All results below come from a machine-learned surrogate that estimates what the named method would give; none is a calculation or measurement. Some random noise has been added.

When the Ni_i defect trapped by a complex of one vacancy and two Sn on adjoining lattice sites in germanium is treated with surrogate HSE06, the incremental binding energy (separate cluster and interstitial minus the combined complex, all neutral) is about 2.5 eV.
For the nearest-neighbour configuration of substitutional Se on the Ge site and one Re atom in place of a host Si atom in SiGe (remark: all defects neutral), the pairwise binding energy at the surrogate HSE06 level of theory is 2.0 eV.
Checked the surrogate HSE06 pairwise binding energy for a substitutional N atom and the Ca-on-Ge substitution side by side in germanium (remark: all defects neutral) and got 2.85 eV.
As for the Ta_Si substitutional defect next to a single N atom replacing Ge in SiGe (remark: all defects neutral), the pairwise binding energy with surrogate HSE06 comes out at about 2.5 eV.
The surrogate HSE06 value of the interstitial trapping energy (energy before capture minus energy after, neutral charge states throughout) for interstitial Cl added to the BV cluster in germanium is about 3.3 eV.
